Machine-learning estimates, not calculations

Compound	Functional	Remark	Result
P-6m2 MoP (0001) on P-3m1 SrZn2P2 (0001)	estimated r²SCAN+rVV10	this method failed a lab check: work of separation	work of separation (WoS) 2.7 J/m²
C2/m Ni3Sn4 (001) on Pm-3n Mo3Ga (111)	estimated r²SCAN+rVV10	-	work of separation (WoS) 3.3 J/m²
P6/mmm YbSi2 (11-20) on P6_3/mmc BN (0001)	estimated r²SCAN+rVV10	this method failed a lab check: work of separation	work of separation (WoS) 0.5 J/m²
P63/mmc Sr(0001) on I4/mmm Sr4As2O(101)	estimated r²SCAN+rVV10	this method failed a lab check: work of separation	work of separation (WoS) 0.7 J/m²
Pnma YAlO3 (100) on R-3c AlF3 (01-12)	estimated r²SCAN+rVV10	-	work of separation (WoS) 1.7 J/m²
film of Al (001) on Si-terminated Mo5Si3 (110)	estimated r²SCAN+rVV10	this method has passed no lab check, and failed one on pairs that react	interfacial cleavage energy 2.1 J/m²
Pa-3 ZnSe2(100) on F-43m CdSe(110)	estimated r²SCAN+rVV10	-	work of separation (WoS) 0.4 J/m²
P6_3/mcm Zr5Al3C (10-10) on I4/mcm BaTe2 (112)	estimated r²SCAN+rVV10	this method failed a lab check: work of separation	work of separation (WoS) 1.8 J/m²
Pm-3m CuAu3(100) on Fm-3m TiC(100)	estimated r²SCAN+rVV10	-	work of separation (WoS) 2.5 J/m²
Im-3m Cs (110) on P-42_1c Pd4S (001)	estimated r²SCAN+rVV10	-	work of separation (WoS) 1.4 J/m²
Fm-3m YB12 (111) on P6_3/mcm Ta5N6 (0001)	estimated r²SCAN+rVV10	-	work of separation (WoS) 4.1 J/m²
F-43m ZnTe (110) on Cmcm Gd3NbO7 (100)	estimated r²SCAN+rVV10	-	work of separation (WoS) 0.9 J/m²
Pm-3m PaIr3(110) on Cmcm ScGe2(010)	estimated r²SCAN+rVV10	-	work of separation (WoS) 4.7 J/m²
Cmcm BaPdS2 (110) on P-3m1 CaMg2As2 (10-11)	estimated r²SCAN+rVV10	-	work of separation (WoS) 0.6 J/m²
P3_121 Te (10-10) on C2/m Ga4GeO8 (001)	estimated r²SCAN+rVV10	-	work of separation (WoS) 0.4 J/m²
R-3m Ba3Nb2O8(01-12) on Pnma LaInO3(100)	estimated r²SCAN+rVV10	-	work of separation (WoS) 1.3 J/m²
P-62m NaO (10-10) on P-6m2 InSe (0001)	estimated r²SCAN+rVV10	-	work of separation (WoS) 0.4 J/m²
film of Cd (0001) on Sr-terminated SrHfO3 (101)	estimated r²SCAN+rVV10	this method failed a lab check: a work of adhesion's change between two substrates	interfacial cleavage energy 0.7 J/m²
Cmc2_1 K2S3 (010) on R-3 BaSnF6 (10-10)	estimated r²SCAN+rVV10	-	work of separation (WoS) 0.6 J/m²
Fm-3m TaC (100) on Fm-3m Ir (110)	estimated r²SCAN+rVV10	-	work of separation (WoS) 3.9 J/m²
Pm-3m CoAl (111) on R-3m Bi (0001)	estimated r²SCAN+rVV10	-	work of separation (WoS) 2.3 J/m²
P6_422 TaSi2 (10-10) on I4/mmm MoSi2 (001)	estimated r²SCAN+rVV10	-	work of separation (WoS) 3.2 J/m²
Fd-3m LuIr2(100) on Fm-3m LaS(100)	estimated r²SCAN+rVV10	-	work of separation (WoS) 2.1 J/m²
P6_3/mmc Be (10-10) on Fm-3m YB12 (111)	estimated r²SCAN+rVV10	-	work of separation (WoS) 3.9 J/m²
Im-3m Fe (110) on P6_3/mmc MoS2 (0001)	estimated r²SCAN+rVV10	this method failed a lab check: work of separation	work of separation (WoS) 1.5 J/m²
Fm-3m CaS (100) on Fm-3m MgS (100)	estimated r²SCAN+rVV10	-	work of separation (WoS) 0.4 J/m²
Pca21 ZrO2(100) on C2/m ZnV2O6(001)	estimated r²SCAN+rVV10	-	work of separation (WoS) 1.4 J/m²
P21/m TaSe3(10-1) on Cmcm Nb2B3(010)	estimated r²SCAN+rVV10	-	work of separation (WoS) 2.2 J/m²
film of Sc (0001) on rutile-structured TiO2 (110)	estimated r²SCAN+rVV10	this method failed a lab check: a work of adhesion's change between two substrates	interfacial cleavage energy 3.6 J/m²
I4/mcm CuAl2 (101) on P-62m Pt2Ge (10-10)	estimated r²SCAN+rVV10	-	work of separation (WoS) 3.5 J/m²
P6/mmm NbB2(10-11) on P6/mmm ScB2(0001)	estimated r²SCAN+rVV10	-	work of separation (WoS) 4 J/m²
Fm-3m Th (100) on Pm-3m BaSnO3 (100)	estimated r²SCAN+rVV10	this method failed a lab check: work of separation	work of separation (WoS) 3.1 J/m²